MnCrSbF6 in No. 8 was studied in ML-HSE06 hybrid DFT, where its optical dielectric constant equals 2.67.

Within ML-r2SCAN+rVV10, YMnPS in No. 14 is found to have a ΔH_f of -1.54 eV/atom.

Ba on Al's site in AlN in P42/mnm was studied in ML-HSE06 hybrid DFT (remark: further charges may be stable), where its (+/0) level relative to the valence band maximum equals 1.07 eV.

Nb0.88W0.12Ox glass was studied in ML-r2SCAN with HSE06's shift (remark: a learned potential made the glass; this method failed a lab check), where its estimated Tauc optical gap equals 4.05 eV.

Within ML-r2SCAN meta-GGA, Pt5Ag3 in No. 38 is found to have an estimated band-gap energy of 0.00 eV.

P-3m1 MgI2(0001) on P3221 SiO2(10-10) was studied in ML-r2SCAN+rVV10 with HSE06 band edges, where its band offset VBM(film) − VBM(substrate) equals 2.77 eV.

Within ML-r2SCAN with HSE06's shift, Hf0.41Al0.36Zr0.23O1.82 glass (remark: a learned potential made the glass; this method failed a lab check) is found to have an estimated Tauc optical gap of 5.44 eV.

Within ML-r2SCAN+rVV10, ZnRh2SnO6 in No. 29 is found to have a hole mass of 4.1 m_e.

Within ML-r2SCAN meta-GGA, Rh and Ir on each other's sites in TaRhIrCu in F-43m (charge: 0) is found to have a ΔE for site exchange of a nearby atom pair of -0.13 eV.

The (130) surface of RbBiSiS4 in Imm2 was studied in ML-r2SCAN meta-GGA, where its specific surface energy equals 0.21 J/m2.

K3NaZr2O6 in No. 12 was studied in ML-r2SCAN meta-GGA, where its lattice contribution to the thermal conductivity at 300 K (directional average, single isotope per element, r2SCAN + BTE) equals 4.4 W/m·K.

Within ML-r2SCAN meta-GGA, CuAl2 deposited on CdS(000-1) is found to have an interface energy E_int of 0.05 J/m2.

Within ML-r2SCAN on a learned potential's paths, vacancy-mediated O self-diffusion in Na2SO4 in No. 70 (ion charge: -2, path: the easiest) is found to have a migration barrier E_m of 0.46 eV.

Within ML-r2SCAN meta-GGA, Ti4Rh3Ir in No. 123 is found to have a G-modulus of 61 GPa.

Within ML-r2SCAN+rVV10, Sr4Ca8Bi3Sb3S3 in P21/c is found to have a K_0 of 39.6 GPa.

Within ML-r2SCAN+rVV10, a two-layer ZrCl2 slab (remark: this method failed a lab check) is found to have an interlayer separation energy of 0.251 J/m2.